Estimated by a model fitted to DFT

With ML-estimated r2SCAN+rVV10, we obtain for Cmcm YSi(111) on P42/mcm AgTaF6(110) (remark: this method failed a lab check: work of separation) a work of separation (WoS) of 1.3 J/m^2.
With ML-estimated r2SCAN+rVV10, we obtain for Pnma SrNbO3(010) on P-31m CdAs2O6(10-10) (remark: this method failed a lab check: work of separation) a work of separation (WoS) of 4.3 J/m^2.
Calculations on hexagonal Cr2AlC (10-10) on top of cubic ThRh3 (100) with ML-estimated r2SCAN+rVV10 yield a work of separation (WoS) of 3.2 J/m^2.
Calculations on orthorhombic GdScO3 (001) on top of hexagonal Si3N4 (10-10) with ML-estimated r2SCAN+rVV10 yield a work of separation (WoS) of 2.8 J/m^2.
Calculations on cubic HoRh (110) on top of cubic Pt (100) with ML-estimated r2SCAN+rVV10 yield a work of separation (WoS) of 4.6 J/m^2.
With ML-estimated r2SCAN+rVV10, we obtain for P63/mmc Zr(0001) on Cmcm Nb2B3(010) a work of separation (WoS) of 4.2 J/m^2.
With ML-estimated r2SCAN+rVV10, we obtain for orthorhombic Ti3B4 (001) on top of orthorhombic ZrSi2 (001) a work of separation (WoS) of 3.2 J/m^2.
Calculations on tetragonal SnO2 (110) on top of tetragonal CuPN2 (110) with ML-estimated r2SCAN+rVV10 yield a work of separation (WoS) of 1.6 J/m^2.
Calculations on Al3Sc (111) on top of B-terminated aluminium diboride-structured AlB2 (0001) with ML-estimated r2SCAN+rVV10 (remark: this method has passed no lab check, and failed one on pairs that react) yield an interfacial cleavage energy of 3 J/m^2.
With ML-estimated r2SCAN+rVV10, we obtain for cubic MgAg (110) on top of monoclinic Te2O5 (100) (remark: this method failed a lab check: work of separation) a work of separation (WoS) of 3 J/m^2.
With ML-estimated r2SCAN+rVV10, we obtain for Fd-3m Si(110) on Fm-3m BaF2(110) a work of separation (WoS) of 0.5 J/m^2.
With ML-estimated r2SCAN+rVV10, we obtain for hexagonal Ti2AlN (0001) on top of trigonal Ba5Nb4O15 (0001) (remark: this method failed a lab check: work of separation) a work of separation (WoS) of 1.8 J/m^2.